Estimates, from a fitted model

For each compound: ML-estimated band gap [eV]; ML-estimated formation enthalpy [eV/atom]; ML-estimated volume per atom [Å³ per atom]
LiAuCl4O12 (P1) | 3.2 -0.26 14.71
Y0.25In0.75F3 | 7.0 -3.2 13.15
Co4CuEr2O10 | 1.2 -2.1 10.22
GaP4O8 | 5.6 -2.1 14.18
Li2Cd2Se3 | 2.1 -1.0 23.4
TiTlO2 | 1.8 -2.3 15.56
La2O5Si0.5C0.5 | 5.8 -3.4 14.39
Ca2I6S7 | 2.3 -0.67 32.7
MoSr2O5 | 3.5 -2.8 14.79
EuGe2N2O2 | 2.3 -1.5 14.11
FeSb2H15C5Cl4 | 2.9 -0.22 13.16
Mg2SiSe4 | 3.0 -1.1 23.2
Zn0.7Cd0.3O | 2.7 -1.6 13.04
VCaNO2 | 1.9 -2.3 13.03
Al2LuO4 | 6.7 -3.6 10.40
Al2Tl2SeS3 | 2.5 -1.0 24.8
Zr2Li4CsF13 | 8.9 -3.6 13.34
Ba2As1.73Bi0.27S5 | 1.9 -1.2 27.0
Ag0.928Na2.07Y0.8La0.2Cl6 | 4.6 -2.0 25.3
ZnBi2Se4 | 0.79 -0.45 27.1
CaCoSF | 1.2 -2.2 15.23
K3YSe3 | 2.6 -1.7 32.9
Tl0.9Cs2.1PbBr5 | 2.9 -1.4 40.2
LiSb3S5 | 1.6 -0.49 23.5